Re3Si on amorphous Al2O3 with 2 O/nm² between them | ML-DFT (r2SCAN) (remark: a learned potential made the glass) | rigid work of separation 1.70 J m⁻²